Learned estimates of DFT results for real and hypothetical materials (not first-principles results)

a-Si-Bi-O-N (cation ratio Si:Bi = 92:8, N/(N+O) = 0.37)
functional: ML-r²SCAN+rVV10
remark: a learned potential made the glass
tensile modulus: 120 GPa

hexagonal ZnO(0001)B covered by fcc Al(111), coincidence cell 2
functional: ML-r²SCAN+rVV10
remark: this method failed a lab check
interface separation energy: 2.42 J/m^2